Approximate values from a learned model (not simulated directly):

According to ML-r2SCAN meta-GGA, tetragonal As2 Ce1 Gd1 Mg2 O2 (P4mm, #99) has an E_f of -2.3 eV/atom. According to ML-GGA-PBEsol, monoclinic Cu1 Pt3 Rh4 (C2/m, #12) has an E_f of 0.0 eV/atom.